These calculated values have been blurred a little, so none is exact

Compound & Symmetry & System & Theory & (+3/+2) defect level above the top of the valence band [eV] \\
\hline
HfZrO4 & Pc & Mg on Hf's site next to N on O's site, an ordered alloy & approximate HSE06 & 1.13 \\